Estimates for ideal, clean interfaces

Crystal  Functional  Remark  Work of separation [J/m²]
ferroelectric orthorhombic HfO2(100) with a cubic ScS(100) overlayer  surrogate r²SCAN+rVV10  this method failed a lab check: work of separation  1.73
hexagonal TaB2(10-12) with a tetragonal Ti4O5(100) overlayer  surrogate r²SCAN+rVV10  -  3.4
Pnnm FeSe2(010) on P-31m CaSb2O6(11-20)  surrogate r²SCAN+rVV10  -  1.39
cubic CuI(100) with a cubic AlP(100) overlayer  surrogate r²SCAN+rVV10  -  0.66
trigonal CaMg2Bi2(10-11) with a C49 ZrSi2(001) overlayer  surrogate r²SCAN+rVV10  this method failed a lab check: work of separation  0.87
cubic TiRu(110) with a pyrite-type PdAs2(110) overlayer  surrogate r²SCAN+rVV10  -  3.24
Pm-3m NbRh3(100) on Fm-3m Pt(111)  surrogate r²SCAN+rVV10  -  5.42
Pn-3m Cu2O(111) on F-43m CuCl(110)  surrogate r²SCAN+rVV10  -  0.89
cubic LuPd(111) with a monoclinic MoO2(10-1) overlayer  surrogate r²SCAN+rVV10  -  2.43
tetragonal Ca3BN3(110) with a hexagonal Nb2AlC(0001) overlayer  surrogate r²SCAN+rVV10  this method failed a lab check: work of separation  2.23
V-terminated A15-structured V3Si(111) with a Tl(0001) overlayer  surrogate r²SCAN+rVV10  this method has passed no lab check, and failed one on pairs that react  2.2
spinel MgSc2S4(100) with a B2 TmTl(100) overlayer  surrogate r²SCAN+rVV10  this method failed a lab check: work of separation  2.07
tetragonal Ba2ZrO4(001) with a bcc Cs(100) overlayer  surrogate r²SCAN+rVV10  this method failed a lab check: work of separation  0.21
β-Li3Sb(100) with an antifluorite Ir2P(111) overlayer  surrogate r²SCAN+rVV10  this method failed a lab check: work of separation  2.06
tetragonal AlInAs2(112) [zincblende (110)] with a face-centered cubic Ac(110) overlayer  surrogate r²SCAN+rVV10  this method failed a lab check: work of separation  1.94
tetragonal FeGa3(111) with a hexagonal Zn(0001) overlayer  surrogate r²SCAN+rVV10  this method failed a lab check: work of separation  1.65
cubic MgAu(110) with a hexagonal WC(10-11) overlayer  surrogate r²SCAN+rVV10  -  2.68
tetragonal Hf3Ge2(100) with a cubic RhSi(100) overlayer  surrogate r²SCAN+rVV10  -  3.4
tetragonal Sr2ZnN2(001) with a body-centered cubic Na(100) overlayer  surrogate r²SCAN+rVV10  this method failed a lab check: work of separation  0.52
loellingite FeAs2(101) with a FeB-type TiB(001) overlayer  surrogate r²SCAN+rVV10  this method failed a lab check: work of separation  3.7
cubic antiperovskite Na3OCl(100) with an α-V3S(110) overlayer  surrogate r²SCAN+rVV10  this method failed a lab check: work of separation  1.79
rhombohedral Y2C(0001) with a rutile-type RuO2(110) overlayer  surrogate r²SCAN+rVV10  -  4.8
MnP-structured PdSi(111) with a Sn(100) overlayer  surrogate r²SCAN+rVV10  this method has passed no lab check, and failed one on pairs that react  1.54
rhombohedral RbLaS2(0001) with a rhombohedral NaRhO2(10-14) overlayer  surrogate r²SCAN+rVV10  -  0.23